At the ML-r²SCAN+rVV10 shifted to the HSE06 gap level, FrK6Na2Tl2Bi5 (P-1, No. 2) shows a maximum theoretical PV efficiency for a 0.5-micrometer-thick absorber (direct absorption only) of 15.2 %. According to ML-r2SCAN meta-GGA, CaZn3(CO3)4 (R32, No. 155) has a m*h,∥c of 6.7 m₀. According to ML-r2SCAN meta-GGA, Ca2Si2In3 (C2/m, No. 12) has a reflectivity at 550 nm of 58.0 %. According to ML-r2SCAN meta-GGA, MgHgTe2 (Cm) has a highest piezoelectric d constant for shear deformation of 8.3 pC/N.